Surrogate-model predictions

ML-r²SCAN+rVV10 run on InSe(0001) (P63/mmc) on top of rhombohedral NdAlO3(10-11) finished: ideal work of separation = 0.35 J m-2
ML-r²SCAN+rVV10 run on cubic LuMg(100) on top of rhombohedral CuAlO2(01-12) (remark: this method failed a lab check: work of separation) finished: ideal work of separation = 2.16 J m-2
ML-r²SCAN+rVV10 run on hexagonal YGa2(10-11) on top of cubic VH2(111) finished: ideal work of separation = 1.87 J m-2
ML-r²SCAN+rVV10 run on tetragonal Si3Ge(112) [diamond structure (110)] on top of monoclinic LaTaO4(001) finished: ideal work of separation = 1.25 J m-2
ML-r²SCAN+rVV10 run on Pm-3m VIr3(100) on P63/mmc CrSb(10-10) finished: ideal work of separation = 3.77 J m-2
ML-r²SCAN+rVV10 run on cubic NdMg2(100) on top of cubic AuZn(110) finished: ideal work of separation = 2.32 J m-2
ML-r²SCAN+rVV10 run on orthorhombic BaB2Se6(001) on top of orthorhombic LaGaO3(100) finished: ideal work of separation = 0.49 J m-2
ML-r²SCAN+rVV10 run on olivine-type BeAl2O4(100) covered by Zr(0001) (remark: this method failed a lab check: a work of adhesion's change between two substrates) finished: ideal work of separation = 2.29 J m-2
ML-r²SCAN+rVV10 run on rhombohedral CuGaO2(01-12) on top of orthorhombic PbZrO3(001) finished: ideal work of separation = 1.65 J m-2
ML-r²SCAN+rVV10 run on Pnnm FeP2(101) on Fd-3m MgAl2O4(100) finished: ideal work of separation = 1.77 J m-2
ML-r²SCAN+rVV10 run on R-3m KPrO2(0001) on P42/mmc PtS(100) finished: ideal work of separation = 1.03 J m-2
ML-r²SCAN+rVV10 run on P-3m1 Ta2C(10-10) on Pm-3m MgAg(110) finished: ideal work of separation = 3.05 J m-2
ML-r²SCAN+rVV10 run on Pm-3m LaB6(111) on Immm Ti3B4(001) finished: ideal work of separation = 2.51 J m-2
ML-r²SCAN+rVV10 run on P6/mmm ZrB2(10-11) on P63/mmc Zn(0001) finished: ideal work of separation = 2.36 J m-2
ML-r²SCAN+rVV10 run on rhombohedral GeTe(11-20) on top of tetragonal BaHCl(001) finished: ideal work of separation = 0.33 J m-2
ML-r²SCAN+rVV10 run on tetragonal CdSnAs2(100) on top of rhombohedral CuGaO2(01-12) finished: ideal work of separation = 0.55 J m-2
ML-r²SCAN+rVV10 run on hexagonal Sr(10-10) on top of tetragonal MnIr(110) finished: ideal work of separation = 2.4 J m-2
ML-r²SCAN+rVV10 run on orthorhombic Ca2Sn(001) on top of orthorhombic BaCu4S3(010) finished: ideal work of separation = 1 J m-2
ML-r²SCAN+rVV10 run on orthorhombic Ni2Si(101) on top of hexagonal Zr(0001) finished: ideal work of separation = 4.4 J m-2
ML-r²SCAN+rVV10 run on cubic YRh2(111) on top of cubic TiIr3(111) finished: ideal work of separation = 4.13 J m-2
ML-r²SCAN+rVV10 run on cubic ScRh3(111) on top of rhombohedral MgB9N(0001) (remark: this method failed a lab check: work of separation) finished: ideal work of separation = 5.19 J m-2
ML-r²SCAN+rVV10 run on cubic ScRh3(110) on top of trigonal CaI2(0001) (remark: this method failed a lab check: work of separation) finished: ideal work of separation = 0.65 J m-2
ML-r²SCAN+rVV10 run on hexagonal Hf(10-10) on top of hexagonal YSi2(11-20) finished: ideal work of separation = 2.9 J m-2
ML-r²SCAN+rVV10 run on hexagonal NbB2(10-11) on top of orthorhombic TiB(210) finished: ideal work of separation = 3.77 J m-2
ML-r²SCAN+rVV10 run on Pbam Ru5Si3(010) on P6/mmm TiB2(10-12) finished: ideal work of separation = 4.88 J m-2
ML-r²SCAN+rVV10 run on cubic NiAl(110) on top of cubic Mg2GeO4(110) (remark: this method failed a lab check: work of separation) finished: ideal work of separation = 1.83 J m-2
ML-r²SCAN+rVV10 run on cubic VIr3(111) on top of cubic ZnS(110) (remark: this method failed a lab check: work of separation) finished: ideal work of separation = 1.83 J m-2
ML-r²SCAN+rVV10 run on cubic NbIr3(110) on top of tetragonal TiAl(101) finished: ideal work of separation = 5.28 J m-2
ML-r²SCAN+rVV10 run on Pm-3n Nb3Au(100) on P42/mnm TaO2(110) finished: ideal work of separation = 2.59 J m-2
ML-r²SCAN+rVV10 run on cubic NbN(100) on top of hexagonal Ti3SiC2(0001) finished: ideal work of separation = 3.58 J m-2
ML-r²SCAN+rVV10 run on Fd-3m Si(100) on P42/nmc HgI2(001) finished: ideal work of separation = 1.14 J m-2
ML-r²SCAN+rVV10 run on orthorhombic NiB(111) on top of rhombohedral AlF3(01-12) (remark: this method failed a lab check: work of separation) finished: ideal work of separation = 0.24 J m-2